# Predictions of a model fitted to DFT (not calculations)

We ran ML-r2SCAN on the (211) surface of Er2MgGe2 in P4/mbm and found that its work function is 3.70 eV. When a (010) slab of FeCr₃As₄ in Pm, no. 6 is calculated with ML-r2SCAN, the work function is 4.78 eV. When a (101) slab of Mn₇Ge₄ in Imm2, no. 44 is calculated with ML-r2SCAN, the work function is 4.27 eV. We ran ML-r2SCAN on the (110) surface of Y4GaBi in C2/c and found that its work function is 3.02 eV. When a (001) slab of Rh₇CuV₃Be₃ in Cmcm, no. 63 is calculated with ML-r2SCAN, the work function is 4.65 eV. We ran ML-r2SCAN+rVV10 on a (112̄2) slab of In₃Mg₂Si in P6₃/mmc, no. 194 and found that its work function is 3.97 eV. We ran ML-r2SCAN on a (210) slab of NiZr in Pnma, no. 62 and found that its work function is 3.93 eV. We ran ML-r2SCAN on a (111̄) slab of TaHf₁₅Ge₁₆ in Cm, no. 8 and found that its work function is 4.19 eV.